Machine-learning estimates, not calculations

TiAlN$_{2}$(001) [P4/mmm] [rock salt (100)]/Co$_{2}$MnGa(111) [Fm$\bar{3}$m] junction / estimated r2SCAN+rVV10 / work of separation: 3.64 J/m²
orthorhombic BaBr₂(100)/tetragonal K₂PtCl₄(001) / estimated r2SCAN+rVV10 / work of separation: 0.14 J/m²
Cu(111) [Fm$\bar{3}$m]/Rb$_{2}$PtS$_{2}$(001) [Immm] junction / estimated r2SCAN+rVV10 (remark: this method failed a lab check: work of separation) / work of separation: 0.55 J/m²
Au(111) [Fm$\bar{3}$m]/SiSe$_{2}$(010) [Ibam] junction / estimated r2SCAN+rVV10 (remark: this method failed a lab check: work of separation) / work of separation: 0.41 J/m²
PtSi(100) [Pnma]/ZrO$_{2}$(111) [Fm$\bar{3}$m] junction / estimated r2SCAN+rVV10 (remark: this method failed a lab check: work of separation) / work of separation: 1.84 J/m²
R-3m Cs2O(10-14) on Pbca ZnSb(010) / estimated r2SCAN+rVV10 / work of separation: 0.43 J/m²
ScTe(10$\bar{1}$1) [P6$_{3}$/mmc]/Pt(111) [Fm$\bar{3}$m] junction / estimated r2SCAN+rVV10 / work of separation: 3.95 J/m²
FeNi(001) [P4/mmm]/SnF$_{4}$(001) [I4/mmm] junction / estimated r2SCAN+rVV10 (remark: this method failed a lab check: work of separation) / work of separation: 1.73 J/m²
Ac(111) [Fm$\bar{3}$m]/Mg$_{2}$Ge(111) [Fm$\bar{3}$m] junction / estimated r2SCAN+rVV10 (remark: this method failed a lab check: work of separation) / work of separation: 1.19 J/m²
Nb$_{3}$Al$_{2}$C(100) [P4$_{1}$32]/ZrO$_{2}$(100) [Pca2$_{1}$] junction / estimated r2SCAN+rVV10 (remark: this method failed a lab check: work of separation) / work of separation: 2.22 J/m²
Al(111) coating on rutile-type ZnF$_{2}$(100) / estimated r2SCAN+rVV10 (remark: this method has passed no lab check, and failed one on pairs that react) / work of separation: 0.95 J/m²
P63/mmc Ti2AlC(0001) on F-43m AlP(110) / estimated r2SCAN+rVV10 (remark: this method failed a lab check: work of separation) / work of separation: 3.1 J/m²
AlInAs$_{2}$(100) [P$\bar{4}$m2] [zincblende (110)]/MgO(100) [Fm$\bar{3}$m] junction / estimated r2SCAN+rVV10 / work of separation: 0.48 J/m²
Pm-3m LaPb3(110) on I-43d Cu15Si4(110) / estimated r2SCAN+rVV10 / work of separation: 2.23 J/m²
Fm-3m Pd(100) on Fm-3m TbN(100) / estimated r2SCAN+rVV10 (remark: this method failed a lab check: work of separation) / work of separation: 2.48 J/m²
Nb$_{3}$Te(111) [Pm$\bar{3}$n]/Ni$_{3}$P(110) [I$\bar{4}$] junction / estimated r2SCAN+rVV10 / work of separation: 3.42 J/m²
YAlO$_{3}$(100) [Pnma]/Ca$_{2}$Nb$_{2}$O$_{7}$(110) [Fd$\bar{3}$m] junction / estimated r2SCAN+rVV10 / work of separation: 1.16 J/m²
F-43m AlSb(111)A on R-3m Ca2PI(0001) / estimated r2SCAN+rVV10 / work of separation: 0.54 J/m²
CsPbBr$_{3}$(010) [Pnma]/SrZrO$_{3}$(101) [Pnma] junction / estimated r2SCAN+rVV10 / work of separation: 0.99 J/m²
P63/mmc Be(0001) on I4/mcm Ta5Si3(101) / estimated r2SCAN+rVV10 / work of separation: 3.39 J/m²
YGe(001) [Cmcm]/Dy(10$\bar{1}$0) [P6$_{3}$/mmc] junction / estimated r2SCAN+rVV10 / work of separation: 1.98 J/m²
LaCd(110) [Pm$\bar{3}$m]/ZnAl$_{2}$O$_{4}$(110) [Fd$\bar{3}$m] junction / estimated r2SCAN+rVV10 (remark: this method failed a lab check: work of separation) / work of separation: 1.6 J/m²
Fd-3m YRh2(111) on R-3c Al2O3(0001) / estimated r2SCAN+rVV10 (remark: this method failed a lab check: work of separation) / work of separation: 2.43 J/m²
Ir(100) [Fm$\bar{3}$m]/LaMg(100) [Pm$\bar{3}$m] junction / estimated r2SCAN+rVV10 / work of separation: 4.67 J/m²